Predictions of a model fitted to DFT for real and hypothetical materials (not first-principles results):

Li3Al(BO3)2 in P-1
functional: ML-r2SCAN shifted to the HSE06 gap
V-number: 76

MnFrF₃ in No. 166
functional: ML-r2SCAN+U shifted to the HSE06 gap
V-number: 73